Estimates from a network trained on simulations for materials that may not exist:

According to ML-r2SCAN, amorphous Co50Ta39Si11 (remark: a learned potential made the glass; the modulus is about 15% above a fully relaxed glass's) has an E of 178 GPa.